1. PdMoSi(0 0 1) [No. 62]: ML-r2SCAN meta-GGA E_vac − EF 4.46 eV